Estimated by a model fitted to DFT

{"compound": "Al₃Sc(111) deposited on Si-terminated W₅Si₃(110)", "method": "estimated r2SCAN+rVV10", "remark": "this method has passed no lab check, and failed one on pairs that react", "work of separation (WoS) [J/m²]": 2.39}
{"compound": "orthorhombic BaZnF₄(010) on top of cubic Na₂Se(111)", "method": "estimated r2SCAN+rVV10", "work of interfacial separation [J/m²]": 0.47}
{"compound": "tetragonal Mo₂B(001) on top of cubic HfIr₃(100)", "method": "estimated r2SCAN+rVV10", "work of interfacial separation [J/m²]": 6.88}
{"compound": "rhombohedral LaCuO₃(11-20) on top of hexagonal AlTi₄N₃(0001)", "method": "estimated r2SCAN+rVV10", "work of interfacial separation [J/m²]": 7.27}
{"compound": "Pd(001) on MgCO3(10−14) (calcite structure)", "method": "estimated r2SCAN+rVV10", "remark": "this method failed a lab check: a work of adhesion's change between two substrates", "work of separation (WoS) [J/m²]": 0.67}
{"compound": "cubic ScAl₃(100) on top of tetragonal Pd₄Se(110)", "method": "estimated r2SCAN+rVV10", "work of interfacial separation [J/m²]": 4.87}
{"compound": "hexagonal Tm(10-10) on top of orthorhombic SrNbO₃(010)", "method": "estimated r2SCAN+rVV10", "work of interfacial separation [J/m²]": 2.85}
{"compound": "Pnma NiGe(001) on R-3m Sb2Te3(0001)", "method": "estimated r2SCAN+rVV10", "remark": "this method failed a lab check: work of separation", "work of interfacial separation [J/m²]": 0.64}
{"compound": "P-3m1 BaMg2Bi2(10-11) on P-3m1 Tm2O2S(01-11)", "method": "estimated r2SCAN+rVV10", "work of interfacial separation [J/m²]": 0.73}
{"compound": "cubic LuRh₂(111) on top of orthorhombic In₄Te₃(010)", "method": "estimated r2SCAN+rVV10", "remark": "this method failed a lab check: work of separation", "work of interfacial separation [J/m²]": 1.31}
{"compound": "cubic Na(111) on top of cubic Ag(111)", "method": "estimated r2SCAN+rVV10", "work of interfacial separation [J/m²]": 1.1}
{"compound": "P63/mmc Mg(0001) on P-31m Ta2N(11-2-1)", "method": "estimated r2SCAN+rVV10", "work of interfacial separation [J/m²]": 2.55}
{"compound": "hexagonal Ti₃Al(20-21) on top of cubic ThRh₃(111)", "method": "estimated r2SCAN+rVV10", "work of interfacial separation [J/m²]": 4.48}
{"compound": "I4/mcm RbN3(001) on Fm-3m BaF2(110)", "method": "estimated r2SCAN+rVV10", "work of interfacial separation [J/m²]": 0.47}
{"compound": "cubic ErSb(100) on top of tetragonal Cs₂HgO₂(101)", "method": "estimated r2SCAN+rVV10", "remark": "this method failed a lab check: work of separation", "work of interfacial separation [J/m²]": 0.44}
{"compound": "Zr(0001) deposited on MoC(10−10)", "method": "estimated r2SCAN+rVV10", "remark": "this method has passed no lab check, and failed one on pairs that react", "work of separation (WoS) [J/m²]": 5.68}
{"compound": "trigonal PdTe₂(0001) on top of orthorhombic YSi(001)", "method": "estimated r2SCAN+rVV10", "work of interfacial separation [J/m²]": 1.38}
{"compound": "tetragonal Zr₂Ni(110) on top of hexagonal Ru₂B₃(10-11)", "method": "estimated r2SCAN+rVV10", "work of interfacial separation [J/m²]": 4.71}
{"compound": "Cmcm SrSn(001) on I-42m Cu2CdSiTe4(001)", "method": "estimated r2SCAN+rVV10", "remark": "this method failed a lab check: work of separation", "work of interfacial separation [J/m²]": 0.94}
{"compound": "tetragonal TiSb₂(101) on top of tetragonal TaNi₂(001)", "method": "estimated r2SCAN+rVV10", "work of interfacial separation [J/m²]": 3.07}
{"compound": "P63/mmc Dy(10-10) on Pm-3m BaSnO3(110)", "method": "estimated r2SCAN+rVV10", "remark": "this method failed a lab check: work of separation", "work of interfacial separation [J/m²]": 3.53}
{"compound": "P63/mmc BN(0001) on P-3m1 Ag2BaS2(0001)", "method": "estimated r2SCAN+rVV10", "work of interfacial separation [J/m²]": 0.44}
{"compound": "tetragonal WSi₂(110) on top of tetragonal TaAs(103)", "method": "estimated r2SCAN+rVV10", "work of interfacial separation [J/m²]": 2.47}
{"compound": "cubic YPt₂(111) on top of hexagonal Tm(0001)", "method": "estimated r2SCAN+rVV10", "work of interfacial separation [J/m²]": 3.89}